Estimates, from a fitted model

Columns: ML-estimated thermal conductivity λ [W/(m K)]; ML-estimated volume per atom [Å³]
LiAgBi2Te4 (space group I-42d) | 0.63 30.0
Fe0.6Cr0.4BiO3 (space group C2/c) | 2.1 12.61
Cs2GeS3 | 0.79 33.8
LiBW2Se8 | 1.7 24.1
LiAsO2 | 3.2 13.15
Cu0.68Ag0.3InTe1.8Se0.2 | 1.2 30.0
HgPb3 | 17 28.4
K2Cd3SiAs4 | 1.4 26.1
CuCo0.4Ge1.6O4 | 3.2 10.85
Ti0.93Nb0.07Se2 | 3.3 21.7
Sm2Hf2O7 | 2.0 13.51
KHoW2O8 | 2.9 13.08
LiAlS2 | 10 19.69
PrVNiSe (space group P4/nmm) | 3.3 18.61
NdFe4Ga8 | 9 15.36
Ho3Bi5S12 | 0.73 24.2
Sr3(PS4)2 (space group P-4n2) | 1.3 24.3
Cs0.08Na0.92BiTe2 | 0.57 33.1
Na2SnSb2Te6Se6 | 0.49 29.9
Mg0.03Zn0.97H2O2 | 6.3 10.62
YInGa (space group F-43m) | 18 23.1
Sr2BiC2O6F3 | 1.1 12.78
Zr6Mn2Zn | 7.6 19.78
KGaTe2 | 1.3 32.2